Output of a DFT surrogate for known or invented materials (not calculations).

Calculations on the a-HfO2–crystalline Nb3VC4 interface with ML-r2SCAN (remark: a learned potential made the glass; this method failed a lab check) yield an effective work function of 4.22 eV.